{"compound": "cubic Co(100)/tetragonal LaCuOS(001) interface", "method": "ML-r2SCAN+rVV10", "remark": "this method failed a lab check", "ideal work of separation (W_sep) [J m-2]": 2.14}
{"compound": "Hf3IrN", "space_group": "Cmcm", "system": "(221) surface", "method": "ML-DFT-PBEsol", "electron work function [eV]": 4.00}